ML-r2SCAN gives Pd2RhSn4Y (No. 166) a formation enthalpy of -0.55 eV per atom.
ML-r2SCAN gives Ga4Ni2RhTi (No. 166) a formation enthalpy of -0.46 eV per atom.